A machine-learned model estimated all of the following values to approximate the stated functional; they are not calculations or measurements. Some random noise has been added.

The energy of segregation (dopant at the optimal interface site minus dopant in the semiconductor) for one Bi atom in place of a host Si atom at the plane of contact between NbGe2 and Si(001) (remark: an idealized interface), according to ML-predicted r2SCAN, is -1.41 eV.
Property: binding energy (neutral pair relative to its separate neutral parts, positive if bound); system: a single P atom replacing Ga in the first coordination shell of one Pd atom in place of a host Ga atom in zinc-blende GaSb; ML-predicted HSE06 value: about 0.85 eV.
The value we adopt for the ML-predicted r2SCAN+rVV10 relaxed work of separation (impurity left on the energetically preferred surface) of the TiN(001)/YTaO4(010) (M′-fergusonite structure) interface after the addition of S at a coverage of 0.17 ML (remark: this method failed a lab check: a work of adhesion's change between two substrates) is 0.24 J/m².
System: C (Fd-3m) with a single Nb interstitial sitting right next to substitutional Ga on the C site; functional: ML-predicted HSE06; complex binding energy (sum of the two neutral formation energies minus that of the neutral pair): 5.0 eV.
The binding energy (neutral pair relative to its separate neutral parts, positive if bound) obtained with ML-predicted HSE06 for a complex of an interstitial Zr atom and the La-on-Si substitution at nearest-neighbour separation in Si3N4 is 6.9 eV.
Within ML-predicted HSE06, the pair binding strength (energy by which the neutral pair lies below its separate neutral constituents) for substitutional Zn on the Ge site next to substitutional Sr on the Si site in SiGe (F-43m) comes to 1.63 eV.
When an interstitial N atom trapped by a vacancy whose nearest neighbours include three S in silicon is treated with ML-predicted HSE06, the trap binding energy (last interstitial only, all species neutral, positive if trapped) is about 2.09 eV.
Based on ML-predicted r2SCAN+rVV10, the work of separation for NiAl(110) on Ta-ended CuAl2-type Ta2B(001) with C at an areal density of 7.5 nm^-2 where the two meet (remark: this method has passed no lab check, and failed one on pairs that react) is estimated at about 2.9 J/m2.
Note on the C interstitial at the interface of Si(001) with an overlayer of amorphous SiO1.22N0.52 (remark: an idealized interface; a learned potential made the glass): best-site segregation energy with ML-predicted r2SCAN is -1.2 eV.
The ML-predicted HSE06 value of the neutral-pair binding energy for a single Bi atom replacing O and one H atom in place of a host O atom side by side in MgO (Fm-3m) is about 1.53 eV.
For reference, the ML-predicted r2SCAN segregation energy (best interface site versus semiconductor bulk, negative values favour pile-up) for interstitial Sc at the Si(111) face beneath a layer of VIr (remark: an idealized interface) is -3.4 eV.
If you need the dopant segregation energy (positive if the dopant prefers the semiconductor interior to every interface site) for Mo at an interstitial site located at the Si(001)/HfGe2 (C49) boundary (remark: an idealized interface), ML-predicted r2SCAN gives -1.55 eV.
For the TaCr2/Si(111) heterointerface hosting an interstitial Nb atom (remark: an idealized interface), ML-predicted r2SCAN gives the segregation energy (minimum dopant energy over interface sites minus its energy within the semiconductor) as about -2.75 eV.
This section concerns the Sb_Si substitutional defect in the interfacial region of ZrH/Si(110) (remark: an idealized interface), whose interface segregation energy (referenced to the dopant inside the semiconductor, negative if the best interface site attracts it) in ML-predicted r2SCAN is about -1.1 eV.
We report the ML-predicted HSE06 pair binding energy for the first-neighbour pair formed by Te at a site normally held by N and one C atom in place of a host N atom in β-Si3N4 (remark: all defects neutral) as 4.34 eV.
